Properties predicted by machine learning for possibly hypothetical materials (not calculations):

Calculations on polar orthorhombic hafnia-type HfO$_2$ (110) with a Co (0001) overlayer with ML-r2SCAN+rVV10 (remark: this method failed a lab check) yield an interface separation energy of 1.8 J/m2.

With ML-r2SCAN+rVV10, we obtain for OsO$_2$ (110) with a Tl (0001) overlayer (remark: this method failed a lab check) an interface separation energy of 1.5 J/m2.

With ML-r2SCAN+rVV10, we obtain for Pt$_2$Si (101) with a Nb (110) overlayer (remark: this method failed a lab check) an interface separation energy of 3.9 J/m2.

With ML-r2SCAN+rVV10, we obtain for Al$_2$SiO$_5$ (101) with a Sn (100) overlayer (remark: this method failed a lab check) an interface separation energy of 0.4 J/m2.

With ML-r2SCAN+rVV10, we obtain for ZnWO$_4$ (010) with a Ru (0001) overlayer (remark: this method failed a lab check) an interface separation energy of 1.4 J/m2.

With ML-r2SCAN+rVV10, we obtain for Al(111) on KBr(001) (rock salt structure) (remark: this method failed a lab check) an interface separation energy of 0.3 J/m2.

With ML-r2SCAN+rVV10, we obtain for ZnAl$_2$O$_4$ (001) with a CuZn (110) overlayer (remark: this method failed a lab check) an interface separation energy of 0.7 J/m2.

Calculations on AlF$_3$ (01−12) with a Cu (111) overlayer with ML-r2SCAN+rVV10 (remark: this method failed a lab check) yield an interface separation energy of 0.4 J/m2.

With ML-r2SCAN+rVV10, we obtain for tetragonal zirconia-type HfO$_2$ (001) with a Fe (110) overlayer (remark: this method failed a lab check) an interface separation energy of 1.8 J/m2.

With ML-r2SCAN+rVV10, we obtain for ZnTiO$_3$ (10−14) with a CuPd (110) overlayer (remark: this method failed a lab check) an interface separation energy of 1.2 J/m2.

With ML-r2SCAN+rVV10, we obtain for YTaO$_4$ (−111) with a CuAu (101) overlayer (remark: this method failed a lab check) an interface separation energy of 0.7 J/m2.

Calculations on Os(0001) on Ni2B(101) (CuAl2 structure) with ML-r2SCAN+rVV10 (remark: this method failed a lab check) yield an interface separation energy of 4.9 J/m2.

With ML-r2SCAN+rVV10, we obtain for Ta$_2$C (01−12) with an Ir (001) overlayer (remark: this method failed a lab check) an interface separation energy of 5.3 J/m2.

With ML-r2SCAN+rVV10, we obtain for C-terminated W$_2$C (110) with an Au (001) overlayer (remark: this method failed a lab check) an interface separation energy of 2.4 J/m2.

Calculations on Al-terminated V$_2$AlC (0001) with a Pb (111) overlayer with ML-r2SCAN+rVV10 (remark: this method failed a lab check) yield an interface separation energy of 1.3 J/m2.

Calculations on Ta$_2$O$_5$ (100) with a Nb (110) overlayer with ML-r2SCAN+rVV10 (remark: this method failed a lab check) yield an interface separation energy of 2.4 J/m2.

Calculations on MoSi-terminated Mo$_3$Si (001) with a TiN (001) overlayer with ML-r2SCAN+rVV10 (remark: this method failed a lab check) yield an interface separation energy of 2.3 J/m2.

Calculations on Mo(110) on IrO2(101) (rutile structure) with ML-r2SCAN+rVV10 (remark: this method failed a lab check) yield an interface separation energy of 4.6 J/m2.

Calculations on Sr-terminated SrHfO$_3$ (101) with a Cr (110) overlayer with ML-r2SCAN+rVV10 (remark: this method failed a lab check) yield an interface separation energy of 1.3 J/m2.

With ML-r2SCAN+rVV10, we obtain for Pt(111) on Zr-ended Zr2SnC(0001) (211 MAX structure) (remark: this method failed a lab check) an interface separation energy of 5.9 J/m2.

Calculations on V$_2$C (110) with a CoAl (110) overlayer with ML-r2SCAN+rVV10 (remark: this method failed a lab check) yield an interface separation energy of 3.8 J/m2.

Calculations on Sr(111) on MoSi-ended Mo3Si(001) (A15 structure) with ML-r2SCAN+rVV10 (remark: this method failed a lab check) yield an interface separation energy of 2.0 J/m2.

Calculations on Ti$_2$N (101) with a Ce (111) overlayer with ML-r2SCAN+rVV10 (remark: this method failed a lab check) yield an interface separation energy of 2.9 J/m2.

Calculations on TiAl-terminated Ti$_3$AlN (001) with an Au (001) overlayer with ML-r2SCAN+rVV10 (remark: this method failed a lab check) yield an interface separation energy of 3.5 J/m2.